Machine-learning estimates, not calculations

| compound | symmetry | system | functional | remark | result |
|---|---|---|---|---|---|
| monoclinic ZrO2 | P21/c | Mo on Zr's site next to Sc on Zr's site | surrogate DFT-HSE06 | shallow levels aren't counted | (2+/+) CTL above the VBM 0.24 eV |
| α-Al2O3 | R-3c | Zr on Al's site next to interstitial N | estimated DFT-HSE06 | shallow levels aren't counted | (3+/2+) CTL above the VBM 0.91 eV |
| Si2N2O | Cmc21 | Hf on Si's site next to interstitial Cr | ML-estimated DFT-HSE06 | shallow levels aren't counted | (2+/+) CTL above the VBM 1.18 eV |
| monoclinic hafnia | - | fluorine–niobium complex (F_O–Nb_Hf) | estimated DFT-HSE06 | shallow levels aren't counted | (0/2-) CTL above the VBM 5.67 eV |
| diamond (carbon) | - | tin–oxygen complex (Sn_C–O_i) | ML-DFT-HSE06 | shallow levels aren't counted | (+/0) CTL above the VBM 0.49 eV |
| low quartz (silica) | - | germanium–tellurium complex (Ge_Si–Te_O) | ML-predicted DFT-HSE06 | shallow levels aren't counted | (0/-) CTL above the VBM 6.73 eV |
| beta-silicon nitride | - | sulfur–oxygen complex (S_N–O_i) | ML-DFT-HSE06 | shallow levels aren't counted | (-/3-) CTL above the VBM 5.61 eV |
| diamond cubic silicon | - | lutetium–antimony complex (Lu_Si–Sb_Si) | surrogate DFT-HSE06 | shallow levels aren't counted | (2+/+) CTL above the VBM 0.04 eV |
| beta-Ga2O3 | C2/m | Ca on Ga's site next to Re on Ga's site | ML-predicted DFT-HSE06 | shallow levels aren't counted | (3+/2+) CTL above the VBM 1.2 eV |
| 4H-silicon carbide | - | selenium–nitrogen complex (Se_C–N_i) | ML-DFT-HSE06 | shallow levels aren't counted | (2+/+) CTL above the VBM 0.18 eV |
| HfSiO4 | I41/amd | vacancy of Hf next to a vacancy of O | estimated DFT-HSE06 | shallow levels aren't counted | (3+/2+) CTL above the VBM 0.44 eV |
| wurtzite zinc oxide | P6_3mc | hafnium–nitrogen complex (Hf_Zn–N_O) | surrogate DFT-HSE06 | shallow levels aren't counted | (2+/+) CTL above the VBM 0.09 eV |
| bixbyite indium(III) oxide | - | beryllium–carbon complex (Be_In–C_O) | estimated DFT-HSE06 | shallow levels aren't counted | (5+/3+) CTL above the VBM 1.94 eV |
| wurtzite gallium nitride | P6_3mc | oxygen–lithium complex (O_N–Li_i) | ML-predicted DFT-HSE06 | shallow levels aren't counted | (2+/0) CTL above the VBM 3.09 eV |
| hexagonal La2O3 | P-3m1 | S on O's site next to a vacancy of O | estimated DFT-HSE06 | shallow levels aren't counted | (+/0) CTL above the VBM 4.31 eV |